Estimates from a network trained on simulations for real and hypothetical materials (not simulated directly)

CdTe (110)–VPd2 interface by ML-r2SCAN → interface energy 0.62 J m⁻²